Estimated by a model fitted to DFT

At the ML-predicted r²SCAN+rVV10 level, Nb3Pt (110) on a PbSe (110) substrate (remark: this method failed a lab check: work of separation) shows a work of separation of 2.55 J/m².
At the ML-predicted r²SCAN+rVV10 level, ScB2 (0001) on a TiSi (001) substrate shows a work of separation of 3.79 J/m².
According to ML-predicted r²SCAN+rVV10, Ir (111) bonded to TaN-terminated tungsten carbide-type TaN (10−11) (remark: this method has passed no lab check, and failed one on pairs that react) has a work of separation of 3.83 J/m².
At the ML-predicted r²SCAN+rVV10 level, Ni (110) on a Ta2Ni (110) substrate shows a work of separation of 5.39 J/m².
According to ML-predicted r²SCAN+rVV10, Bi2O2Se (101) on a NiCl2 (0001) substrate has a work of separation of 0.29 J/m².
According to ML-predicted r²SCAN+rVV10, P6/mmm BaAg5(11-21) on P3221 SiO2(10-10) (remark: this method failed a lab check: work of separation) has a work of separation of 2.1 J/m².
At the ML-predicted r²SCAN+rVV10 level, VTc (110) on a Nb5Te4 (100) substrate shows a work of separation of 1.55 J/m².
At the ML-predicted r²SCAN+rVV10 level, BiFeO3 (11-20) on a LaTaO4 (100) substrate shows a work of separation of 1.58 J/m².
According to ML-predicted r²SCAN+rVV10, TaSi2 (0001) on a CaAgAs (10-10) substrate (remark: this method failed a lab check: work of separation) has a work of separation of 2.13 J/m².
At the ML-predicted r²SCAN+rVV10 level, Co2MnGa (100) on a PbSe (100) substrate (remark: this method failed a lab check: work of separation) shows a work of separation of 1.73 J/m².
At the ML-predicted r²SCAN+rVV10 level, SiO2 (100) [P4_32_12] on a SrMg2As2 (0001) substrate shows a work of separation of 2.71 J/m².
According to ML-predicted r²SCAN+rVV10, Ti3AlN (100) on a SmSF (001) substrate (remark: this method failed a lab check: work of separation) has a work of separation of 1.8 J/m².
At the ML-predicted r²SCAN+rVV10 level, AuSn4 (001) on a Dy2O2Te (101) substrate (remark: this method failed a lab check: work of separation) shows a work of separation of 0.77 J/m².
At the ML-predicted r²SCAN+rVV10 level, Cu (100) on a Ge2ON2 (010) substrate (remark: this method failed a lab check: work of separation) shows a work of separation of 2 J/m².
According to ML-predicted r²SCAN+rVV10, ScB2 (0001) on a K2SiF6 (110) substrate (remark: this method failed a lab check: work of separation) has a work of separation of 0.62 J/m².
According to ML-predicted r²SCAN+rVV10, RhSi (111) on a Pd2Si (0001) substrate has a work of separation of 3.91 J/m².
According to ML-predicted r²SCAN+rVV10, cubic NbN (100) on a CuSbS2 (001) substrate (remark: this method failed a lab check: work of separation) has a work of separation of 1.24 J/m².
At the ML-predicted r²SCAN+rVV10 level, TmTl (110) on a ZrW2 (111) substrate shows a work of separation of 3.37 J/m².
At the ML-predicted r²SCAN+rVV10 level, P-6m2 WN(10-10) on R-3 BaSnF6(11-20) (remark: this method failed a lab check: work of separation) shows a work of separation of 0.56 J/m².
At the ML-predicted r²SCAN+rVV10 level, BiPO4 (0001) on a hexagonal MoTe2 (0001) substrate shows a work of separation of 0.26 J/m².
According to ML-predicted r²SCAN+rVV10, TbZn (110) on a SnSe (111) [Cmcm] substrate (remark: this method failed a lab check: work of separation) has a work of separation of 1.7 J/m².
At the ML-predicted r²SCAN+rVV10 level, Fm-3m VN(100) on Fm-3m Co2MnSn(100) shows a work of separation of 4.49 J/m².
According to ML-predicted r²SCAN+rVV10, HoRh (110) on a MgAu (110) substrate has a work of separation of 2.47 J/m².
According to ML-predicted r²SCAN+rVV10, DyH2 (111) on a Hf (0001) substrate has a work of separation of 2.31 J/m².
At the ML-predicted r²SCAN+rVV10 level, Ir3Si (101) on an AlN (11-20) substrate (remark: this method failed a lab check: work of separation) shows a work of separation of 2.93 J/m².
At the ML-predicted r²SCAN+rVV10 level, P4/mbm Nb3Si2(110) on I-42d CuInS2(110) (remark: this method failed a lab check: work of separation) shows a work of separation of 2.7 J/m².
At the ML-predicted r²SCAN+rVV10 level, SrHg (100) on a La4Ti3O12 (0001) substrate (remark: this method failed a lab check: work of separation) shows a work of separation of 1.18 J/m².
At the ML-predicted r²SCAN+rVV10 level, CoAl(110) on PtCoO2(01−12) (delafossite structure) (remark: this method has passed no lab check, and failed one on pairs that react) shows a work of separation of 2.89 J/m².
According to ML-predicted r²SCAN+rVV10, V2AlC (0001) on a V6Si5 (110) substrate has a work of separation of 5.17 J/m².
At the ML-predicted r²SCAN+rVV10 level, LaCd (111) on a Zn (0001) substrate shows a work of separation of 1.9 J/m².
According to ML-predicted r²SCAN+rVV10, Zn2V2O7 (110) on a PrNbO4 (22-1) substrate has a work of separation of 1.59 J/m².
According to ML-predicted r²SCAN+rVV10, HfB2 (10-11) on a LaSF (001) substrate (remark: this method failed a lab check: work of separation) has a work of separation of 1.42 J/m².